# Surrogate-model predictions for possibly hypothetical materials

[ML-r²SCAN] CuSbOSe (Aem2): electron mass (along c) = 0.57 m_e
[ML-r2SCAN+rVV10] Al3Sc(111) on C(110) (diamond structure) (remark: this method failed a lab check): work of adhesion (at most twice the metal's surface energy) = 3.00 J/m²
[ML-r2SCAN with HSE06 band edges] Ca5Ge3O11 (P-1), Li_Ca defect, growth conditions most conducive to defect formation (remark: further charges may be stable): formation energy with Fermi level at valence band top (charge +1) = 1.29 eV
[ML-r²SCAN] Au3Rh2Pt (P4/mmm): resistivity times mean free path along best axis = 7.2 ×10⁻¹⁶ Ω m²
[ML-r2SCAN+rVV10] Y8RhPt3 (R-3m): interband ε2 (2 eV) = 15.6
[ML-r2SCAN shifted to the HSE06 gap + spin-orbit coupling] SrLa6O4(AsO4)4 (P-1): refractive index at long wavelengths = 1.87
[ML-r²SCAN] CdPdF6 (P-31c): formation energy with spin-orbit coupling = -1.89 eV/atom
[ML-r2SCAN with HSE06's shift] amorphous aluminum boron oxide (B/(Al+B) = 0.38) (remark: a learned potential made the glass; this method failed a lab check): refractive index at 633 nm = 1.605
[ML-r²SCAN] Y5Ir4Cu (P4/mmm): interband ε2 (1 eV) = 49.2
[ML-r²SCAN] Ta3AlCoSi2Au2 (P2/m): absorption of a small sphere in water (700 to 1350 nm) = 4.56 μm²/μm³
[ML-r2SCAN+U] ZnSc2GeO6 (P21/c): elastic constant (C44) = 74.3 GPa
[ML-r²SCAN] KMoO2(AsO4) (Fddd): estimated gap slope with log volume = -1.22 eV
[ML-r²SCAN] CsTl2PaO4 (Imm2): electron mass (along c) = 2.10 m_e
[ML-r²SCAN] TbYO3 (Pnma): strongest infrared line's intensity = 787 km/mol
[ML-r2SCAN+rVV10] Pb (001) on a ScN (001) substrate (remark: this method failed a lab check): work of adhesion (at most twice the metal's surface energy) = 0.70 J/m²
[ML-r²SCAN] TiMn2Ga5 (I4/mmm): permittivity at 633 nm (ε2) = 28.8